Compound & Functional & Interface dipole barrier [eV] \\
\hline
hexagonal gallium nitride (0001)A grown on KSmS$_{2}$(10-14) & ML-r2SCAN+rVV10 & 1.2 \\
Ag$_{2}$GeS$_{3}$(110) grown on ferroelectric orthorhombic zirconia(100) & ML-r2SCAN+rVV10 & 0.5 \\